Estimates, from a fitted model

# ML-estimated volume per atom V₀ [Å³ per atom]; ML-estimated linear thermal expansion coefficient [10⁻⁶/K]; ML-estimated Debye temperature θ_D [K]; ML-estimated total thermal conductivity [W/(m K)]
Na₁₀SmIn₁₂ is 26.3 31.0 200 11.5
Cs₅AgN₂O₄ is 26.2 29.7 130 0.55
Dy₂Mo₃Ge₅ is 17.74 9.8 350 4.86
Rb₂DyIn is 47.6 32.3 110 0.93
LiW3P3O16 is 13.21 9.3 400 3.23
Sr₃Te₄Ge₄ (space group I-43m) is 29.8 15.7 200 1.06
Ca₁₄Ge₁₉ is 23.9 16.8 320 9.7
NaCuIn2 is 21.2 26.2 240 43.3
Eu(NiSe)₂ is 18.92 17.7 210 7.7
Sb₃Pt₇ is 17.34 11.1 210 8.2
LiC₅N₂ is 11.25 24.5 450 13.7
CdPr₂S₂F₄ is 16.98 14.0 320 1.79
CaPtGe₃ is 19.63 14.4 260 22.4
K4Fe2CoCu2F17 is 14.23 17.9 330 1.63
C9SClNF5 is 13.57 30.4 200 1.79
GdZn₃P₃ is 19.64 10.4 350 3.43
Li3Bi4 is 25.6 26.4 130 12.3
CaCeAgS₃ is 22.9 13.3 280 1.19
Sm₁₅Cr₅₂As₄₄ is 17.09 13.9 310 4.73
LuV2IO9 is 13.93 9.6 320 1.60
B₂CuH₅Se is 11.09 21.6 260 2.19
PbZnFeF7 (space group P21/c) is 13.20 14.3 310 1.57
MnHSeF₁₀ is 13.85 27.0 200 1.00
CuNiP₂Se₆ is 22.2 14.4 170 2.29